monoclinic C12H26O2 (#14) was studied in ML-r²SCAN+rVV10 and HSE06, where its electronic permittivity equals 2.34. tetragonal Li2InBSe4 (#82) was studied in ML-HSE, where its electronic permittivity equals 5.40. Within ML-r²SCAN, cubic Mg3ZnSc2Ta2O12 (#224) is found to have an electronic permittivity of 4.00. TaPO5 (Pnma) was studied in ML-r²SCAN+U, where its electronic permittivity equals 3.44. monoclinic BaTmFe4O7 (#4) was studied in ML-r²SCAN+U and HSE06, where its electronic permittivity equals 4.42. Within ML-HSE, orthorhombic Ba3HfF10 (#63) is found to have an electronic permittivity of 2.35. Within ML-r²SCAN, Ba2Sr2AsPH2 (P21) is found to have an electronic permittivity by r2SCAN of 6.47. Within ML-PBEsol+U, trigonal CsSnIO6 (#149) is found to have an electronic permittivity of 3.03.